* bilayer SiAs: ML-r²SCAN+rVV10 (remark: this method failed a lab check) work of separation 0.257 J m⁻²
* BL TiCu₂Te₄: ML-r²SCAN+rVV10 (remark: this method failed a lab check) work of separation 0.369 J m⁻²